# Surrogate-model predictions

ML-DFT (PBEsol) gives Sc8CuSbPt4 (#139) an electron-phonon resistivity at 300 K of 60 micro-ohm cm.

ML-r2SCAN meta-GGA gives dilute-limit Al incorporation in Ir (#225) an E_sol relative to the pure solute element of -1.69 eV.